## Ho2CrIn [P4/mmm]
ML-r2SCAN results
interband ε2 (2 eV): 17.3